Estimates, from a fitted model

Columns: ML-estimated lattice constant [ångströms]; ML-estimated average atomic volume [Å³ per atom]; ML-estimated Debye temperature [K]; ML-estimated bulk modulus B [GPa]; ML-estimated melting point [K]
rhombohedral In$_{1.9}$Fe$_{0.1}$O$_{3}$ (R-3c, rhombohedral) 7.18 12.63 425 179 1925
hexagonal Hf$_{9}$CMo$_{4}$ (P6$_{3}$/mmc, hexagonal) 7.41 19.09 227 139 2031
trigonal ordered Mg$_{0.2}$Cd$_{0.8}$S (P3m1, trigonal) 4.103 24.4 227 60 1597
Rb2Ti3SnO9 (P-3c1) 6.98 13.95 451 107 1538
KSrSb (P4/nmm) 7.04 38.6 197 24.1 1335
cubic Cs$_{2}$MoI$_{6}$ (Fm-3m, cubic) 11.03 41.7 98.8 11.8 806
tetragonal PbSn$_{0.3}$Ti$_{0.7}$O$_{3}$ (P4mm, tetragonal) 4.014 13.16 304 87 1371
hexagonal Gd$_{3}$AlFeS$_{7}$ (P6$_{3}$, hexagonal) 9.86 20.7 285 69 1668
cubic Ca$_{0.416}$In$_{0.416}$Pd$_{0.856}$Au$_{0.312}$ (Pm-3m, cubic) 5.362 19.47 212 96 1343
hexagonal Cu$_{0.2}$Fe$_{1.81}$Mn$_{0.03}$Mo$_{2.98}$O$_{8}$ (P6$_{3}$mc, hexagonal) 5.982 11.17 434 144 1531
hexagonal Y$_{3}$Si$_{7}$Ru (P6$_{3}$/mmc, hexagonal) 7.91 17.78 445 106 1754
tetragonal PrNi$_{0.3}$Co$_{1.48}$As$_{2}$ (I4/mmm, tetragonal) 4.071 17.12 301 84 1533
Rh3PrSi (Pm-3m, #221) 4.321 16.28 298 152 1742
cubic KCdAlF$_{6}$ (Fd-3m, cubic) 9.19 14.23 336 54 1208
Nb0.1Ta0.9BO4 (I41/amd) 6.34 8.89 694 292 1871
cubic Dy$_{4}$IrAl$_{12}$ (Im-3m, cubic) 8.61 18.76 415 94 1676